monoclinic Sc$_3$Tl$_6$In$_3$As$_4$S$_{18}$ (P2/m) | ML-r2SCAN+rVV10 shifted to the HSE06 gap | direct optical absorption coefficient α at λ = 589 nm 0.1 per μm
RbAg2SbS4 (P3221) | ML-r2SCAN+rVV10 shifted to the HSE06 gap | direct optical absorption coefficient α at λ = 589 nm 1.2 per μm
C6H6N4ZnS2 (P212121) | ML-r2SCAN+rVV10 shifted to the HSE06 gap | direct optical absorption coefficient α at λ = 589 nm 0.0 per μm
Ag3PdF7 (Cm) | ML-r2SCAN shifted to the HSE06 gap | direct optical absorption coefficient α at λ = 589 nm 24.3 per μm
orthorhombic zirconium tungstate (Pmn2$_1$) | ML-r2SCAN shifted to the HSE06 gap | direct optical absorption coefficient α at λ = 589 nm 0.0 per μm
hexagonal thallium(I) arsenate (P6$_3$) | ML-r2SCAN shifted to the HSE06 gap | direct optical absorption coefficient α at λ = 589 nm 0.0 per μm
C14H12BrHgN2O4 (P21) | ML-r2SCAN+rVV10 shifted to the HSE06 gap | direct optical absorption coefficient α at λ = 589 nm 0.0 per μm
Rb2Se2 (P-62m) | ML-r2SCAN+rVV10 shifted to the HSE06 gap | direct optical absorption coefficient α at λ = 589 nm 0.1 per μm
tetragonal Rb$_2$SnIF$_5$ (I4mm) | ML-r2SCAN+rVV10 shifted to the HSE06 gap | direct optical absorption coefficient α at λ = 589 nm 0.0 per μm
Ho2Hf2O7 (Fd-3m) | ML-r2SCAN shifted to the HSE06 gap with spin–orbit coupling | direct optical absorption coefficient α at λ = 589 nm 0.0 per μm
monoclinic PtC$_4$N$_2$H$_6$Br$_2$ (P2$_1$/c) | ML-r2SCAN+rVV10 shifted to the HSE06 gap | direct optical absorption coefficient α at λ = 589 nm 0.0 per μm
monoclinic Cd$_3$PI$_2$Cl (Pm) | ML-r2SCAN+rVV10 shifted to the HSE06 gap | direct optical absorption coefficient α at λ = 589 nm 0.2 per μm
orthorhombic MoI$_2$Cl$_2$ (Immm) | ML-r2SCAN+rVV10 shifted to the HSE06 gap | direct optical absorption coefficient α at λ = 589 nm 16.6 per μm
rhombohedral SnIrI$_6$ (R-3) | ML-r2SCAN shifted to the HSE06 gap | direct optical absorption coefficient α at λ = 589 nm 18.4 per μm
V3TeCl6 (P63/mcm) | ML-r2SCAN shifted to the HSE06 gap | direct optical absorption coefficient α at λ = 589 nm 6.0 per μm
monoclinic PdOBr$_2$ (P2$_1$/m) | ML-r2SCAN+rVV10 shifted to the HSE06 gap | direct optical absorption coefficient α at λ = 589 nm 22.2 per μm